Surrogate-model predictions

With surrogate r²SCAN+rVV10, we obtain for P-4m2 InGaP2(100) [zincblende (110)] on I4/mmm Sm2O2Te(103) a work of separation of 0.73 J/m².
Calculations on AlGaAs2(100) [P-4m2] [zincblende (110)] deposited on BaSnO3(110) [Pm-3m] with surrogate r²SCAN+rVV10 yield a work of separation of 1.95 J/m².
Calculations on ZnSe(100) [F-43m] deposited on K2Te(110) [Fm-3m] with surrogate r²SCAN+rVV10 yield a work of separation of 0.71 J/m².
Calculations on ZnGeAs2(110) [I-42d] deposited on Co3O4(110) [Fd-3m] with surrogate r²SCAN+rVV10 yield a work of separation of 1.72 J/m².
Calculations on PtSn(10-10) [P63/mmc] deposited on SrNb4O6(001) [P4/mmm] with surrogate r²SCAN+rVV10 yield a work of separation of 1.38 J/m².
With surrogate r²SCAN+rVV10, we obtain for Ta2N(10-10) [P-31m] deposited on NaF(100) [Fm-3m] (remark: this method failed a lab check: work of separation) a work of separation of 0.67 J/m².
Calculations on AuSn4(001) [Ccce] deposited on Pd(100) [Fm-3m] with surrogate r²SCAN+rVV10 yield a work of separation of 3.27 J/m².
With surrogate r²SCAN+rVV10, we obtain for CuAl(10-1) [C2/m] deposited on Hf2Si(101) [I4/mcm] a work of separation of 3.4 J/m².
With surrogate r²SCAN+rVV10, we obtain for NdHg(100) [Pm-3m] deposited on YGe(001) [Cmcm] a work of separation of 1.9 J/m².
With surrogate r²SCAN+rVV10, we obtain for Bi2Te2S(0001) [R-3m] deposited on GaN(10-10) [P63mc] a work of separation of 0.42 J/m².
With surrogate r²SCAN+rVV10, we obtain for SrSe(100) [Fm-3m] deposited on AuI(001) [P42/ncm] a work of separation of 0.26 J/m².
Calculations on Ni(100) [Fm-3m] deposited on CaCN2(01-12) [R-3m] with surrogate r²SCAN+rVV10 (remark: this method failed a lab check: work of separation) yield a work of separation of 0.99 J/m².
Calculations on HfGe2(021) [Cmcm] deposited on CuBr(110) [F-43m] with surrogate r²SCAN+rVV10 (remark: this method failed a lab check: work of separation) yield a work of separation of 0.73 J/m².
Calculations on Ar(100) [Fm-3m] deposited on Sm2O2S(0001) [P-3m1] with surrogate r²SCAN+rVV10 yield a work of separation of 0.15 J/m².
Calculations on P63/mmc Lu(0001) on R3m InSe(0001) with surrogate r²SCAN+rVV10 (remark: this method failed a lab check: work of separation) yield a work of separation of 2.06 J/m².
Calculations on V(100) [Im-3m] deposited on BaI2(100) [Pnma] with surrogate r²SCAN+rVV10 (remark: this method failed a lab check: work of separation) yield a work of separation of 0.62 J/m².
With surrogate r²SCAN+rVV10, we obtain for Re(10-10) [P63/mmc] deposited on Al2O3(0001) [R-3c] (remark: this method failed a lab check: work of separation) a work of separation of 1.74 J/m².
Calculations on NiAl(110) [Pm-3m] deposited on PdSb2(110) [Pa-3] with surrogate r²SCAN+rVV10 yield a work of separation of 1.91 J/m².
Calculations on InPS4(100) [I-4] deposited on RbNdS2(10-14) [R-3m] with surrogate r²SCAN+rVV10 yield a work of separation of 0.32 J/m².
With surrogate r²SCAN+rVV10, we obtain for Ac(111) [Fm-3m] deposited on BaMg2As2(0001) [P-3m1] (remark: this method failed a lab check: work of separation) a work of separation of 1.15 J/m².
With surrogate r²SCAN+rVV10, we obtain for KLaTe2(10-14) [R-3m] deposited on Sr2PdO3(001) [Immm] a work of separation of 0.55 J/m².
With surrogate r²SCAN+rVV10, we obtain for BiAlO3(11-20) [R3c] deposited on CuI(110) [F-43m] a work of separation of 0.51 J/m².
With surrogate r²SCAN+rVV10, we obtain for YPt3(110) [Pm-3m] deposited on PtGeSe(010) [Pca21] (remark: this method failed a lab check: work of separation) a work of separation of 2.25 J/m².
With surrogate r²SCAN+rVV10, we obtain for SmRh(100) [Pm-3m] deposited on MnIr(112) [P4/mmm] a work of separation of 4.21 J/m².